Crystal & Theory & Remark & Energy of formation per atom [eV atom⁻¹] \\
\hline
silicon magnesium oxynitride glass (Mg/(Si+Mg) = 0.14, N/(N+O) = 0.3) & ML-DFT (r2SCAN) & a learned potential made the glass & -2.27 \\
As$_{0.41}$Se$_{0.28}$Ge$_{0.25}$Te$_{0.06}$ glass & ML-r2SCAN+D3 & a learned potential made the glass & 0.00 \\
S$_{0.89}$Y$_{0.06}$Sb$_{0.05}$ glass & ML-r2SCAN+D3 & a learned potential made the glass & -0.10 \\
amorphous Si60Al22Y18 oxide & ML-DFT (r2SCAN) & a learned potential made the glass & -3.12 \\